# Values estimated by a neural network for materials that may not exist (not calculations)

* BaH2 (Pnma): ML-optB86b-vdW formation energy -0.60 eV per atom
* Ni₃B on top of AlGaAs₂(001): ML-r2SCAN with HSE06 band edges (remark: this method failed a lab check) electron barrier 0.94 eV
* junction between In₀.₆₈₇₅Ga₀.₃₁₂₅As₀.₈₁₂₅P₀.₁₈₇₅ and In₀.₅₆₂₅Ga₀.₄₃₇₅P on a (001) GaAs substrate: ML-HSE06 with spin–orbit coupling (remark: this method failed a lab check) electron barrier from the first layer into the second 0.53 eV
* Rb₃CuBr₅ (I422): ML-HSE estimated band gap 1.67 eV